ML-r2SCAN+rVV10 gives C8H4Cu2ClN5 [C2/c] a hole effective mass mp* of 8.9 m_e. ML-r2SCAN meta-GGA gives Zn4ScLa3Li4F24 [P6_3] a predicted energy gap of 6.06 eV. ML-r2SCAN meta-GGA predicts that Mo6SrSe4S4 [P1] has an incompressibility of 59 GPa. ML-r2SCAN meta-GGA predicts that Zn2Cu3Pd [C2/m] has an E_f of -0.19 eV per atom. ML-r2SCAN+U+rVV10 predicts that Ni3B7O13I [F-43c] has an incompressibility of 177 GPa. ML-r2SCAN meta-GGA gives YRhLi4O6 [C2] a hole effective mass mp* of 4.9 m_e. ML-r2SCAN with HSE06 band edges gives substitutional S on the N site in NbMg2LaN4 [Pmn2_1] (at the chemical potential limit most favorable to the defect) (remark: further charges may be stable) an E_form (EF at midgap) of 1.44 eV. ML-r2SCAN+rVV10 with HSE06 band edges predicts that Fd-3m MgAl2O4(100) on F-43m ZnSe(110) has a hole barrier from MgAl2O4 into ZnSe of -3.12 eV. ML-r2SCAN, quasi-harmonic to first order gives V5Ta5Zr6Hf6 [Cmmm] a r²SCAN orientation-averaged coefficient of linear thermal expansion at 300 K of 7.5 ppm/K. ML-r2SCAN meta-GGA predicts that Rh4La3B4C3 [I4/mmm] has an incompressibility of 166 GPa. ML-r2SCAN+rVV10 with HSE06 band edges gives the Re (0001) (P6_3/mmc)/In4Se3 (010) (Pnnm) interface (remark: this method failed a lab check) an electron injection barrier of 0.04 eV. ML-r2SCAN+rVV10 with HSE06 band edges predicts that Rh (001) bonded to CaTiO3 (100) has an electron injection barrier of 0.47 eV. ML-HSE06+SOC predicts that the HgZnS (Hg fraction 0.1875)/In0.5Al0.5As0.5625P0.4375 interface on InP(001) (remark: this method failed a lab check) has a hole barrier from Hg0.1875Zn0.8125S into In0.5Al0.5As0.5625P0.4375 of -0.52 eV. ML-r2SCAN meta-GGA predicts that Ni2NbTi [P4/mmm] has a plasma energy ħω_p of 5.41 eV. ML-r2SCAN meta-GGA gives Ti2Pr2O5S2 [I4/mmm] (temperature: 300 K) a monoisotopic lattice thermal conductivity of 5.8 W/m-K. ML-r2SCAN with HSE06's shift gives Ge4Sb29Se67 glass (at.%) (remark: a learned potential made the glass; this method failed a lab check) a predicted Tauc bandgap Eg of 1.34 eV. ML-HSE06 hybrid DFT gives LiSnSi2Te6 [C2/c] a predicted energy gap of 0.00 eV. ML-r2SCAN meta-GGA predicts that the interface between Ni2Ge and AlN (10-10) has an interfacial energy of 2.22 J m⁻². ML-r2SCAN meta-GGA predicts that the dilute limit of Au doping in bcc Cu has a solution energy relative to the elemental solute of 0.13 eV. ML-r2SCAN meta-GGA gives Cs6Tl3V3Bi4Mo3O27 [P1] an electron effective mass m* of 5.0 m_e. ML-r2SCAN with HSE06's shift gives amorphous Si68Fe22K10 oxynitride with 58% N (remark: a learned potential made the glass; this method failed a lab check) a predicted Tauc bandgap Eg of 3.72 eV. ML-r2SCAN+rVV10 predicts that single-layer SnSe/1T-TaS2 has an ideal work of separation (unrelaxed) of 0.39 J m⁻². ML-HSE06+SOC predicts that the Al0.6875Ga0.3125As0.6875P0.3125/In0.25Al0.5625Ga0.1875P interface on GaAs(001) (remark: this method failed a lab check) has a hole barrier from Al0.6875Ga0.3125As0.6875P0.3125 into In0.25Al0.5625Ga0.1875P of 0.25 eV. ML-HSE06 hybrid DFT gives Li2Si2O5 [Pbcm] a predicted energy gap of 7.09 eV. ML-HSE06 hybrid DFT predicts that a Ba vacancy defect in Mn6Ba9Ge5O5 [P1] (remark: further charges may be stable) has an E(0/-) - E_VBM of 0.09 eV. ML-r2SCAN meta-GGA gives the (101) surface plane of Fe2CdO4 [I-4] a specific surface energy of 1.05 J m⁻². ML-r2SCAN+rVV10 gives amorphous Ta81Bi19 oxide (remark: a learned potential made the glass) a volumetric mass density of 7.86 g cm⁻³. ML-r2SCAN meta-GGA gives the Ag–S antisite pair in TiAg3S4 [P-43m] (charge: 0) a formation energy of a close antisite pair of 1.81 eV. ML-HSE06 hybrid DFT gives Sr7Si3O2 [Cmmm] a predicted energy gap of 0.00 eV. ML-r2SCAN meta-GGA predicts that the (111) surface plane of TlNaRb2F6 [Fm-3m] has an IP of 6.47 eV. ML-r2SCAN+rVV10 predicts that the (110) surface plane of SiS2 [Pna2_1] has an IP of 6.43 eV. ML-r2SCAN+U gives Ti2BeO3 [P-62m] a hole effective mass mp* of 1.30 m_e.